Machine-learning estimates, not calculations

[ML-r2SCAN+rVV10] P-43n Ag3PO4(110) on P42/mnm GeO2(110): ideal work of separation (W_sep) = 0.58 J/m^2
[ML-r2SCAN+rVV10] C-terminated antiperovskite-structured Ti3AlC(001) with a strontium(111) overlayer (remark: this method has passed no lab check, and failed one on pairs that react): separation work = 1.44 J/m^2